Crystal	Method	Remark	Work of separation W_sep [J/m^2]
cubic NbC(100)/tetragonal Ga2AsP(100) [zincblende (110)] junction, lattice match 3	ML-r2SCAN+rVV10	this method failed a lab check	0.97
B1 NdS(100)/monoclinic ZnAs2(010) junction	ML-r2SCAN+rVV10	this method failed a lab check	1.02
cubic Fe(110)/cubic BaZrO3(100) junction	ML-r2SCAN+rVV10	this method failed a lab check	1.64
NaCl-type KI(110)/orthorhombic TiGe2(010) junction	ML-r2SCAN+rVV10	this method failed a lab check	0.43
cubic PbSe(110)/mullite-type Bi2Al4O9(100) junction	ML-r2SCAN+rVV10	this method failed a lab check	0.60
tetragonal Nb3Si2(100)/tetragonal ZnGeAs2(110) junction	ML-r2SCAN+rVV10	this method failed a lab check	2.54
PuBr3-type DyCl3(021)/tetragonal Mo2B(101) junction	ML-r2SCAN+rVV10	this method failed a lab check	0.88
bcc Cr(110)/cubic Fe4N(100) junction	ML-r2SCAN+rVV10	this method failed a lab check	4.57